A fitted model's guesses for known or invented materials

R-3m Tl2O(0001) on R-3 CrGeTe3(0001)
functional: ML-r2SCAN+rVV10 with HSE06 band edges
valence offset (film less substrate): -0.12 eV

Bi<sub>2</sub>SnO<sub>4</sub> [#1]
functional: ML-r2SCAN+rVV10
remark: without LO-TO splitting
highest zone-center phonon frequency: 605 cm⁻¹

interface between Cr(110) and YF<sub>3</sub>(010) (β-YF3 structure)
functional: ML-r2SCAN+rVV10 with HSE06 band edges
electron barrier: 3.38 eV

Bi<sub>2</sub>Ba<sub>5</sub>AsSO<sub>12</sub> [#7]
functional: ML-r²SCAN
formation energy: -2.27 eV per atom

Mo<sub>5</sub>Fe<sub>2</sub>InSc<sub>4</sub> [#139]
functional: ML-r²SCAN
bulk modulus: 120 GPa

BNH<sub>2</sub> [#51]
functional: ML-r2SCAN+rVV10
hole mass: 0.97 m_e

GaAl3N4 [Pm], Zn on Ga's site
functional: an ML model of the study of a defect (r2SCAN, against HSE06's band edges)
remark: further charges may be stable
defect's formation energy in mid-gap, under the growth that favours it: 1.22 eV

cubic SnF<sub>3</sub>(100) on top of monoclinic CuAl(001)
functional: ML-r2SCAN+rVV10
remark: this method failed a lab check
work of separation: 1.05 J/m²